C₁₄H₁₇N₃O₅ [P1̄] was studied in ML-HSE06, where its predicted band-gap energy equals 3.3 eV.
CsAgI₂ [P4/nmm] was studied in ML-r2SCAN+rVV10, where its formation energy per atom equals -1.0 eV per atom.
Li₄Y₃InGa₂Ge₄N₂ [P1̄] was studied in ML-r2SCAN, where its G equals 51 GPa.
Within ML-r2SCAN+rVV10, a neutral Ba monovacancy (VBa) in BaSr₃Ir [Pmn2₁] (barium-rich environment) is found to have an energy of formation of 1.7 eV.